According to ML-r2SCAN+U, cubic Co3Y2Si3O12 [Ia-3d] has a max. atomic moment of 2.86 Bohr magnetons. At the ML-DFT-r2SCAN level, tetragonal Ta2ZnGa2Cr3 [P-4m2] shows an absorption cross section per unit volume of a small sphere in water from 400 to 700 nm of 9.5 μm²/μm³. At the ML-r2SCAN+rVV10 level, the interface between Co (0001) and YB6 (111) (remark: this method failed a lab check) shows a θc of 83 deg. According to ML-DFT-r2SCAN, La2Se2S [Cmc21] has a polaron binding energy for electrons of 40 meV. According to ML-DFT-r2SCAN, tetragonal Ba4Sr4Ca5 [I4/m] has an ε1 at 633 nm of -7.5. According to ML-DFT-r2SCAN, CaRu3B2 [P6/mmm] has a spin polarisation of the current of 8 %. At the ML-DFT-r2SCAN level, MgNbVO6 [P42nm] shows a DOS effective mass m*_DOS (holes) of 2.03 m_e. According to ML-r2SCAN shifted to the HSE06 gap, orthorhombic Mg3Te2S [Immm] has a predicted onset energy in excess of the band gap Eg of 1.147 eV.